# A fitted model's guesses for materials that may not exist

Calculations on ZnIrHf2 (No. 225) with ML-r2SCAN meta-GGA yield an estimated band gap E_g of 0.00 eV.

With ML-r2SCAN meta-GGA, we obtain for Nb14TaSb (No. 123) an estimated band gap E_g of 0.00 eV.

Calculations on Pb2Te5I2 (P-4m2) with ML-rev-vdW-DF2 yield an estimated band gap E_g of 0.34 eV.

Calculations on Cr3Ga4Si3Sb5As6 (P4/nmm) with ML-r2SCAN meta-GGA yield an estimated band gap E_g of 0.00 eV.

Calculations on ZnWNiHf (No. 47) with ML-r2SCAN meta-GGA yield an estimated band gap E_g of 0.00 eV.

With ML-r2SCAN+rVV10, we obtain for CdZnMgSe3 (No. 4) an estimated band gap E_g of 2.07 eV.

With ML-r2SCAN meta-GGA, we obtain for La3Ti10Sn2Sb4Rh5 (No. 71) an estimated band gap E_g of 0.00 eV.

With ML-r2SCAN meta-GGA, we obtain for LaRhZn3 (I4mm) an estimated band gap E_g of 0.00 eV.